Machine-learning estimates, not calculations

{"formula": "α-Al2O3", "case": "complex of a native oxygen interstitial and arsenic at the aluminum position (O_i–As_Al)", "xc": "surrogate HSE", "binding energy (positive if they attract) (As_Al(-2) + O_i(-2) → As_Al–O_i(-4)) [eV]": -0.27}